Estimated by a model fitted to DFT

{"formula": "Na (110) covered by NiSb2 (110)", "xc": "ML-r2SCAN+rVV10", "W_sep [J m-2]": 1.3}
{"formula": "Ti3AlC (100) covered by PdGe (011)", "xc": "ML-r2SCAN+rVV10", "W_sep [J m-2]": 2.62}
{"formula": "LaPd3 (110) covered by ScGe2 (021)", "xc": "ML-r2SCAN+rVV10", "W_sep [J m-2]": 3.05}
{"formula": "P21/m Ta2Se3(10-1) on P4132 Nb3Al2C(100)", "xc": "ML-r2SCAN+rVV10", "W_sep [J m-2]": 1.57}
{"formula": "monoclinic BiVO4 (010) covered by Ar (100)", "xc": "ML-r2SCAN+rVV10", "W_sep [J m-2]": 0.17}
{"formula": "GaO2H (100) covered by GdGaO3 (100)", "xc": "ML-r2SCAN+rVV10", "W_sep [J m-2]": 1.4}
{"formula": "TaB2 (10-12) covered by Ni3P (100)", "xc": "ML-r2SCAN+rVV10", "W_sep [J m-2]": 4.25}
{"formula": "ThSe (100) covered by InTe (100)", "xc": "ML-r2SCAN+rVV10", "W_sep [J m-2]": 1.28}
{"formula": "NiSi (001) covered by NbGe2 (10-10)", "xc": "ML-r2SCAN+rVV10", "W_sep [J m-2]": 3.27}
{"formula": "P42/nmc Nb4O5(101) on Cmcm HfTe5(010)", "xc": "ML-r2SCAN+rVV10", "W_sep [J m-2]": 1.04}
{"formula": "P4/nmm InBi(001) on P-43m Cu3TaS4(100)", "xc": "ML-r2SCAN+rVV10", "remark": "this method failed a lab check: work of separation", "W_sep [J m-2]": 0.55}
{"formula": "K (110)/CuAl2-type Ta2Si (112)", "xc": "ML-r2SCAN+rVV10", "remark": "this method has passed no lab check, and failed one on pairs that react", "W_sep [J m-2]": 1.1}
{"formula": "NbBO4 (100) covered by CuS (0001)", "xc": "ML-r2SCAN+rVV10", "remark": "this method failed a lab check: work of separation", "W_sep [J m-2]": 0.65}
{"formula": "PdTe2 (0001) covered by Ir (110)", "xc": "ML-r2SCAN+rVV10", "W_sep [J m-2]": 2.64}
{"formula": "NiAl (110) covered by AuSn (10-10)", "xc": "ML-r2SCAN+rVV10", "W_sep [J m-2]": 1.78}
{"formula": "BaNbO3 (100) covered by HfB2 (10-11)", "xc": "ML-r2SCAN+rVV10", "W_sep [J m-2]": 2.56}
{"formula": "Li3Sb (110) covered by ScNi2 (110)", "xc": "ML-r2SCAN+rVV10", "remark": "this method failed a lab check: work of separation", "W_sep [J m-2]": 2.19}
{"formula": "hexagonal C (0001) covered by TaTe2 (20-1)", "xc": "ML-r2SCAN+rVV10", "W_sep [J m-2]": 0.33}
{"formula": "Pnma NiSi(001) on I-42d CuBS2(101)", "xc": "ML-r2SCAN+rVV10", "remark": "this method failed a lab check: work of separation", "W_sep [J m-2]": 1.75}
{"formula": "V3Ge (100) covered by LiPb (01-12)", "xc": "ML-r2SCAN+rVV10", "W_sep [J m-2]": 1.95}
{"formula": "Ni3P (110) covered by Cu3Al (001)", "xc": "ML-r2SCAN+rVV10", "W_sep [J m-2]": 2.83}
{"formula": "HfSiS (001) covered by YCo5 (10-10)", "xc": "ML-r2SCAN+rVV10", "W_sep [J m-2]": 1.8}
{"formula": "Pm-3m SrMg(100) on I4/mmm TiH2(112)", "xc": "ML-r2SCAN+rVV10", "W_sep [J m-2]": 1.62}
{"formula": "Im-3m Nb(100) on Pm-3m CsCl(100)", "xc": "ML-r2SCAN+rVV10", "remark": "this method failed a lab check: work of separation", "W_sep [J m-2]": 0.71}
{"formula": "Ta (110)/rock salt-type NaCl (110)", "xc": "ML-r2SCAN+rVV10", "remark": "this method failed a lab check: a work of adhesion's change between two substrates", "W_sep [J m-2]": 0.66}
{"formula": "orthorhombic SrZrO3 (010) covered by CrN (100)", "xc": "ML-r2SCAN+rVV10", "W_sep [J m-2]": 2.56}
{"formula": "Cd (0001) covered by Pt2Ge3 (100)", "xc": "ML-r2SCAN+rVV10", "W_sep [J m-2]": 1.91}
{"formula": "ScNbO4 (110) covered by Ti (0001)", "xc": "ML-r2SCAN+rVV10", "remark": "this method failed a lab check: work of separation", "W_sep [J m-2]": 2.77}
{"formula": "fcc Co (100) covered by ThN (100)", "xc": "ML-r2SCAN+rVV10", "W_sep [J m-2]": 2.7}
{"formula": "Rh2P (111) covered by PtTe2 (0001)", "xc": "ML-r2SCAN+rVV10", "W_sep [J m-2]": 1.7}
{"formula": "RbHoO2 (0001) covered by Mo3Ge (111)", "xc": "ML-r2SCAN+rVV10", "remark": "this method failed a lab check: work of separation", "W_sep [J m-2]": 0.5}
{"formula": "Cr(110) on MoSi2(101) (molybdenum disilicide structure)", "xc": "ML-r2SCAN+rVV10", "remark": "this method has passed no lab check, and failed one on pairs that react", "W_sep [J m-2]": 4.1}